Formula, Functional, Valence offset (film less substrate) [eV]
P-3m1 BaMg2Bi2(10-11) with a Fm-3m silver bromide (110) overlayer, ML-r2SCAN+rVV10 with HSE06 band edges, -1.9